Surrogate-model predictions

1. 4H-silicon carbide, Pt substitutional on C neighboring a Be substitutional on Si: ML-HSE06 hybrid DFT (remark: shallow levels aren't counted) transition level below conduction band (+3/+2) 3 eV
2. low quartz (silica), Zr substitutional on Si neighboring a Ba substitutional on Si: ML-HSE06 hybrid DFT (remark: shallow levels aren't counted) transition level below conduction band (-1/-2) 4.15 eV
3. beta-gallium oxide (space group C2/m), Re substitutional on Ga neighboring a Li substitutional on Ga: ML-estimated HSE06 hybrid DFT (remark: shallow levels aren't counted) transition level below conduction band (+1/0) 2.15 eV
4. cubic gallium arsenide, Cu at an interstitial site neighboring a Te substitutional on As: ML-HSE06 hybrid DFT (remark: shallow levels aren't counted) transition level below conduction band (+2/0) 0.4 eV
5. rutile tin dioxide (space group P4₂/mnm), Sr substitutional on Sn neighboring a Cd substitutional on Sn: surrogate HSE06 hybrid DFT (remark: shallow levels aren't counted) transition level below conduction band (-3/-4) 0.33 eV
6. diamond cubic silicon (space group Fd3̄m), As on a lattice site neighboring Ag on a lattice site: ML-predicted HSE06 hybrid DFT (remark: shallow levels aren't counted) transition level below conduction band (+1/0) 0.82 eV
7. o-hafnium oxide (space group Pca2₁), F substitutional on O neighboring a C substitutional on Hf: ML-estimated HSE06 hybrid DFT (remark: shallow levels aren't counted) transition level below conduction band (-5/-6) 0.16 eV
8. ceria (CeO₂), vanadium at an interstitial site neighboring Cr at an interstitial site: surrogate HSE06 hybrid DFT (remark: shallow levels aren't counted) transition level below conduction band (+5/+4) 1.49 eV
9. wurtzite gallium nitride (space group P6₃mc), Ni substitutional on Ga neighboring an In substitutional on Ga: surrogate HSE06 hybrid DFT (remark: shallow levels aren't counted) transition level below conduction band (+1/0) 3.04 eV
10. InGaZnO₄ (IGZO) (space group P2/m), In self-interstitial neighboring an Al substitutional on Ga, an ordered alloy: ML-estimated HSE06 hybrid DFT (remark: shallow levels aren't counted) transition level below conduction band (+3/+1) 0.44 eV
11. diamond-cubic germanium, H at an interstitial site neighboring Cr at an interstitial site: ML-predicted HSE06 hybrid DFT (remark: shallow levels aren't counted) transition level below conduction band (+1/0) 0.32 eV
12. zinc-blende SiGe, vacancy on the Si sublattice neighboring an In substitutional on Ge, an ordered alloy: ML-HSE06 hybrid DFT (remark: shallow levels aren't counted) transition level below conduction band (+1/0) 1.01 eV
13. cubic Y2O3 (space group Ia-3), interstitial Cu next to interstitial O: ML-predicted HSE06 hybrid DFT (remark: shallow levels aren't counted) transition level below conduction band (0/-1) 2.81 eV
14. CaF2 (space group Fm-3m), C on Ca's site next to interstitial K: surrogate HSE06 hybrid DFT (remark: shallow levels aren't counted) transition level below conduction band (-2/-3) 1.77 eV
15. CuAu-I ordered InGaAs2 (space group P-4m2), Re on In's site next to interstitial In, an ordered alloy: estimated HSE06 hybrid DFT (remark: shallow levels aren't counted) transition level below conduction band (+2/+1) 0.51 eV
16. HfZrO₄ (HZO) (space group Pc), Be at an interstitial site neighboring Be at an interstitial site, an ordered alloy: ML-predicted HSE06 hybrid DFT (remark: shallow levels aren't counted) transition level below conduction band (0/-2) 0.42 eV
17. MgO (space group Fm-3m), Ca on Mg's site next to interstitial Mg: estimated HSE06 hybrid DFT (remark: shallow levels aren't counted) transition level below conduction band (+2/+1) 0.93 eV
18. β-silicon nitride, Ga substitutional on Si neighboring a C substitutional on N: estimated HSE06 hybrid DFT (remark: shallow levels aren't counted) transition level below conduction band (+1/0) 5.46 eV
19. bixbyite indium oxide (space group Ia3̄), Hf substitutional on In neighboring an As substitutional on O: ML-predicted HSE06 hybrid DFT (remark: shallow levels aren't counted) transition level below conduction band (+6/+4) 1.64 eV
20. baddeleyite (zirconia), W substitutional on Zr neighboring an Al substitutional on Zr: ML-estimated HSE06 hybrid DFT (remark: shallow levels aren't counted) transition level below conduction band (0/-1) 1.41 eV
21. cubic boron arsenide (space group F4̄3m), Sr substitutional on B neighboring a Si substitutional on B: ML-predicted HSE06 hybrid DFT (remark: shallow levels aren't counted) transition level below conduction band (+1/0) 1.28 eV
22. 2H-molybdenum disulfide, Fe at an interstitial site neighboring a Nb substitutional on Mo: ML-HSE06 hybrid DFT (remark: shallow levels aren't counted) transition level below conduction band (+1/0) 0.6 eV
23. w-aluminum nitride, Te substitutional on N neighboring a C substitutional on N: surrogate HSE06 hybrid DFT (remark: shallow levels aren't counted) transition level below conduction band (+1/0) 3.9 eV
24. C-type scandium oxide, O self-interstitial neighboring an Y substitutional on Sc: surrogate HSE06 hybrid DFT (remark: shallow levels aren't counted) transition level below conduction band (+2/+1) 5.04 eV
25. zinc-blende AlAs (space group F-43m), Cl on As's site next to Sn on Al's site: ML-predicted HSE06 hybrid DFT (remark: shallow levels aren't counted) transition level below conduction band (+2/+1) 1.42 eV
26. rutile germanium dioxide (space group P4₂/mnm), Si substitutional on Ge neighboring an In substitutional on Ge: estimated HSE06 hybrid DFT (remark: shallow levels aren't counted) transition level below conduction band (+1/0) 3.7 eV
27. α-alumina, Ta substitutional on Al neighboring a Mg substitutional on Al: ML-estimated HSE06 hybrid DFT (remark: shallow levels aren't counted) transition level below conduction band (0/-1) 1.75 eV
28. C (carbon) (space group Fd3̄m), Zn on a lattice site neighboring B on a lattice site: ML-estimated HSE06 hybrid DFT (remark: shallow levels aren't counted) transition level below conduction band (-2/-3) 0.03 eV
29. sphalerite zinc selenide, Be at an interstitial site neighboring a Sc substitutional on Zn: ML-HSE06 hybrid DFT (remark: shallow levels aren't counted) transition level below conduction band (+3/+1) 0.9 eV
30. Si2N2O (space group Cmc21), vacancy of Si next to interstitial Fe: ML-estimated HSE06 hybrid DFT (remark: shallow levels aren't counted) transition level below conduction band (+1/0) 5.08 eV